ML estimates for real and hypothetical materials:

| formula | space group | case | method | remark | result |
|---|---|---|---|---|---|
| CaFeRh$_{4}$Al$_{2}$ | P4/mmm | - | ML-DFT-r2SCAN | - | ε$_{2}$^inter(3 eV) 15.2 |
| La$_{2}$TeO$_{6}$ (lanthanum orthotellurate) | P2$_{1}$2$_{1}$2$_{1}$ | tellurium vacancy defect (v$_\text{Te}$), in the growth limit that most favours this defect | ML-r2SCAN with HSE06 band edges | further charges may be stable | ΔE$_{f}$(q = -1) with the Fermi energy at the VBM 9.72 eV |
| CuTiO$_{3}$ (copper titanate) | R3c | - | ML-HSEsol | - | atomic volume 9.98 Å^3/atom |
| Y$_{2}$Ti$_{4}$InGe$_{3}$ | P-4m2 | - | ML-DFT-r2SCAN | - | rms band velocity at the Fermi level 2.67 ×10⁵ m/s |
| K$_{2}$LiCrF$_{6}$ | Fm-3m | - | ML-r2SCAN+U | - | longitudinal elastic wave velocity (v$_{l}$) 5.40 km/s |
| In$_{3}$AsS$_{3}$ | Cm | - | ML-r2SCAN+rVV10 | - | vibrational zero-point energy 32.7 meV/atom |
| Cd$_{2}$Sb$_{4}$SiBr$_{8}$ | P3m1 | - | ML-r2SCAN+rVV10 | - | specific heat capacity at constant volume c$_{V}$ (T = 298 K) 0.260 kJ/(kg K) |
| AgZnCoF6 | P-31c | at 300 K | ML-r2SCAN+U | - | heat-capacity-weighted anharmonic phonon linewidth as a percentage of frequency 3.83 |
| Rb$_{2}$CeP$_{2}$S$_{6}$ | C2/m | - | ML-r2SCAN+rVV10 shifted to the HSE06 gap | - | direct optical absorption onset E$_{onset}$ at 1 μm⁻¹ 2.13 eV |
| As2H5NO | P2/m | - | ML-r2SCAN+rVV10 | - | m$_{e}$*[001] 0.77 m_e |
| GaSbSe | C2/c | - | ML-r2SCAN+rVV10 | - | predicted logarithmic volume derivative of the minimum direct bandgap 1.49 eV |
| P6/mmm NbB2(10-11) on Im-3m Cr(100), fit 2 | - | - | ML-r2SCAN+rVV10 | - | contact potential 0.65 eV |
| NiMnSb(111) (F-43m) on a MoTe$_{2}$(0001) (P6$_{3}$/mmc) substrate | - | - | ML-r2SCAN+rVV10 | - | shortest film–substrate distance 2.58 angstrom |
| CuAgPtO$_{6}$ | P3c1 | - | ML-r2SCAN+rVV10 | - | E$_{coh}$ per atom 3.77 eV atom⁻¹ |
| CaMnGe | Pnma | - | ML-DFT-r2SCAN | - | RI 4.04 |
| Ca2NiAs3 | P21/c | - | ML-DFT-r2SCAN | - | bulk resistivity times mean free path along the axis where the product is largest 69 ×10⁻¹⁶ Ω m² |
| TaTi6Cu3Rh11 | P-3m1 | - | ML-DFT-r2SCAN | - | R(550 nm) 52.3 % |
| Y$_{2}$Ta$_{7}$ZnP$_{10}$ | C2/m | - | ML-DFT-r2SCAN | - | ε$_{2}$^inter(1 eV) 28.7 |
| Mo9RbK2Cl27 | Immm | - | ML-r2SCAN+U and PBEsol+U | - | ionic permittivity 2.49 |
| Mg$_{18}$V$_{22}$Fe$_{7}$Ir$_{6}$ | P2$_{1}$2$_{1}$2$_{1}$ | - | ML-DFT-r2SCAN | - | abs(P(E$_{F}$)) 0.6 % |
| Ca$_{2}$TiMn$_{9}$ | P4/mmm | - | ML-DFT-r2SCAN | - | total magnetic moment per atom 0.011 μB/atom |
| Ba$_{6}$Hf$_{6}$ZrGe$_{2}$O$_{24}$ | P1 | - | ML-r2SCAN+U | - | universal anisotropy 0.146 |
| Sr$_{2}$LaCoO$_{5}$ | Pmma | - | ML-r2SCAN+U shifted to the HSE06 gap | - | refractive index n$_{c}$ at 589 nm 2.13 |
| Sc$_{4}$In$_{3}$Ga | P4/mmm | - | ML-DFT-r2SCAN | - | CIE L* 75.4 |
| Ba$_{8}$Si$_{3}$PdS$_{12}$ | P-6m2 | - | ML-DFT-r2SCAN | - | ΔE to next CB 0.18 eV |
| HfZrO$_{4}$(001) (P2$_{1}$) [ferroelectric hafnia (100)] on a SrWO$_{4}$(101) (I4$_{1}$/a) substrate | - | - | ML-r2SCAN+rVV10 | - | interface dipole potential step ΔV 2.08 eV |
| Ni$_{2}$Rh$_{3}$Pt$_{4}$ | C2/m | - | ML-DFT-r2SCAN | - | elastic stiffness C66 132.6 GPa |
| EuZnIO$_{6}$ | R32 | - | ML-r2SCAN + SOC | - | VB spin-splitting coefficient α 0.1311 eV Å |
| Sr$_{4}$S$_{3}$ | R-3m | - | ML-r2SCAN+rVV10 | - | abs. cross section per particle volume (small sphere in water, 400–700 nm) 5.57 μm²/μm³ |
| BeB2Se4 | I-4 | - | ML-r2SCAN+rVV10 | - | total magnetic moment per atom 0.000 μB/atom |
| Na$_{2}$Cu$_{2}$Al$_{12}$S$_{21}$ | C2/c | - | ML-DFT-r2SCAN | - | energy separation to the next conduction band of the same spin 0.01 eV |
| SnMoS2 | P-6m2 | - | ML-DFT-r2SCAN | - | ε$_{2}$^inter(5 eV) 10.3 |